These notes report only estimates from a machine-learned model of what the named methods would give, not calculations or measurements. Some random noise has been added.

With exchange and correlation described by estimated r2SCAN, the film-substrate work of separation (including relaxation, with the impurity remaining on the surface where it is more stable) for the Cu(001)/TiO2-ended cubic perovskite-type BaTiO3(001) interface with 5.0 atoms/nm² of O (remark: not checked against measurements) is 0.56 J/m2.
Within the estimated r2SCAN+rVV10 approximation, the work of separation for the Al(111)/MgB-ended MgB2(10-14) (aluminium diboride structure) interface after the addition of an amount of P equivalent to 0.56 ML (remark: this method has passed no lab check, and failed one on pairs that react) takes the value 1.4 J/m2.
Evaluating the relaxed work of adhesion for the Ce(001)/Zr-ended ZrB2(0001) (aluminium diboride structure) interface after the addition of O at a dose of 1.2e15 cm^-2 (remark: this method has passed no lab check, and failed one on pairs that react) with estimated r2SCAN+rVV10 gives 3.07 J/m².
For the Cd(0001)/rock salt-type ZrC(001) interface after the addition of 0.80 ML of Si (remark: not checked against measurements), estimated r2SCAN gives the work of separation (relaxed separated slabs minus the joined interface, per unit area, with the impurity on its preferred side) as 0.7 J/m².
Here the relaxed work of separation for Sb(0001) on monazite-type LaPO4(010) with S at a dose of 3.1e14 cm^-2 between them (remark: this method failed a lab check: a work of adhesion's change between two substrates) is given by estimated r2SCAN+rVV10 as 0.4 J/m².
Estimated r2SCAN relaxed work of separation (cost per unit area of detaching the film, with the impurity on the more favourable face) for an interface holding B at a dose of 1.2e15 cm^-2 between Ta(110) and Fe2P-type Pd2Si(10-11) (remark: not checked against measurements): about 2.52 J/m2.
The estimated r2SCAN functional places the work of separation (relaxed, with the impurity staying on whichever surface gives the lower energy) for an overlayer of TiN(001) on TaN-ended Ta2N(11-21) (ε-Fe2N structure) with 13.7 atoms of H per square nanometre at the buried interface (remark: not checked against measurements) at 1.0 J/m2.
Next is a film of Au(001) on CoSi(110) (FeSi structure) with 1.2e15 atoms/cm² of O at the interface (remark: not checked against measurements), where estimated r2SCAN puts the work of adhesion (energy per area to part the interface into relaxed surfaces, leaving the impurity where the energy is lower) at 0.62 J/m2.
Estimated r2SCAN puts the relaxed interfacial work of separation for the Sc(0001)/MgAl2O4(001) (spinel structure) junction incorporating H at a dose of 1.3e15 cm^-2 (remark: not checked against measurements) at 0.7 J/m2.
At the estimated r2SCAN level, the relaxed work of separation (cost per unit area of detaching the film, with the impurity on the more favourable face) for NiSi(111) (MnP structure) coated with Sb(0001), with 8.8e14 atoms/cm² of H at the boundary (remark: not checked against measurements) is 0.45 J/m².
The estimated r2SCAN+rVV10 result for the interfacial work of separation of an overlayer of Co(0001) on molybdenum disilicide-type MoSi2(001) with Cr at a coverage of 0.42 ML at the buried interface (remark: this method has passed no lab check, and failed one on pairs that react) is 4.0 J/m2.
Estimated r2SCAN puts the relaxed film-substrate work of separation for a layer of Bi(0001) on a substrate of Al2O3(0001) (corundum structure) with 1.1e15 Cl atoms per square centimetre sandwiched between them (remark: not checked against measurements) at 0.7 J/m2.
In the case of Bi(0001) on PtSi(111) (MnP structure) with 4.5 atoms of N per square nanometre trapped beneath the film (remark: not checked against measurements), the separation energy per unit area (after relaxation, impurity kept on the side that minimizes the energy) from estimated r2SCAN is 0.4 J/m².
For W(110) on Ti-ended Ti5Si3(0001) (Mn5Si3 structure) with 2.1 H atoms per square nanometre between them (remark: this method has passed no lab check, and failed one on pairs that react), the relaxed separation work expected from estimated r2SCAN+rVV10 is about 3.42 J/m².
The short answer is that the estimated r2SCAN+rVV10 work of separation for the Sr(111)/C-ended tungsten carbide-type WC(0001) stack with 3.4 atoms/nm² of N between the layers (remark: this method has passed no lab check, and failed one on pairs that react) is about 3.3 J/m².
The estimated r2SCAN+rVV10 functional places the work of separation (relaxed separated slabs minus the joined interface, per unit area, with the impurity on its preferred side) for the Al(001)-on-aluminium diboride-type MgB2(10-11) interface carrying 1 ML of B (remark: this method has passed no lab check, and failed one on pairs that react) at 2.4 J/m².
Density functional theory with estimated r2SCAN+rVV10 puts the impurity-modified work of separation for the interface between Nb(110) and CrB-type NbB(111) containing F at 0.19 monolayer coverage (remark: this method has passed no lab check, and failed one on pairs that react) at 3.8 J/m2.
